barium magnesium tungstate [Fm-3m], N(O) center by ML-r2SCAN with HSE06 band edges (remark: further charges may be stable) => transition level above valence band (0/-1) 1.72 eV
La₆Co₃GeTe₂ [F-43m] by ML-PBEsol + spin-orbit coupling => resistivity at 300 K 176 μΩ cm
La₆Pt₁₃Zn₄ [Im-3m] by ML-r²SCAN => resistivity at 300 K 41.0 μΩ cm
CsCuAl₂Te₄ [Ama2] by ML-r2SCAN+rVV10 => formation energy -0.68 eV/atom
BaZr₃Ti₆As₆ [P-1], (1-10) slab by ML-r²SCAN => surface energy 1.22 J/m2
kesterite Cu₂ZnGeTe₄(001) with a cubic VN(100) overlayer by ML-r2SCAN+rVV10 (remark: this method failed a lab check) => work of separation 0.98 J/m²
Sr₃Ir₂Ga₃ [Cmcm] by ML-r²SCAN => estimated band gap 0.00 eV
indium metal [Fd-3m], dilute-limit Si incorporation by ML-r²SCAN => heat of solution from its element 1.14 eV